Estimates for ideal, clean interfaces

Compound & Functional & Remark & Separation work [J/m2] \\
\hline
Pd$_{3}$S(001) (Cmcm)/Hf$_{2}$N$_{2}$S(01-11) (P-3m1) stack & ML-estimated r2SCAN+rVV10 & this method failed a lab check: work of separation & 1.6 \\
W$_{5}$Si$_{3}$(101) (I4/mcm)/Mo$_{5}$Ge$_{3}$(110) (I4/mcm) stack & ML-estimated r2SCAN+rVV10 & - & 4.5 \\
Ag(111) (Fm-3m)/TiSi$_{2}$(010) (Cmcm) stack & ML-estimated r2SCAN+rVV10 & - & 2.3 \\
CaCd$_{2}$Sb$_{2}$(0001) (P-3m1)/AgCuS(001) (Cmcm) stack & ML-estimated r2SCAN+rVV10 & - & 1 \\